Crystal	Functional	Remark	Electron barrier [eV]
NbZn3 contact on α-Ga2O3(0001)	ML-r²SCAN with HSE06 band edges	this method failed a lab check	1.12
Zr2Si on GaP(110)	ML-r²SCAN with HSE06 band edges	this method failed a lab check	1.10
VPt3 contact on α-Ga2O3(0001)	ML-r²SCAN with HSE06 band edges	this method failed a lab check	0.99
ZrIr2 contact on CdS(10-10)	ML-r²SCAN with HSE06 band edges	this method failed a lab check	0.05